Compound  Space group  Method  Result
amorphous GeSiTeSe (atomic ratio Ge:Si:Te:Se = 15:6:21:58)  -  an ML model of a learned potential  mass density 4.22 g/cm3
LiPt2Al4  R-3m, No. 166  ML-r2SCAN meta-GGA  estimated band gap 0.00 eV